Compound  Method  Free energy of segregation to grain boundaries [eV]
Br in the Al matrix (T = 750 K)  ML-r²SCAN  -1.61
O in the Al matrix (T = 700 K)  ML-r²SCAN  -0.31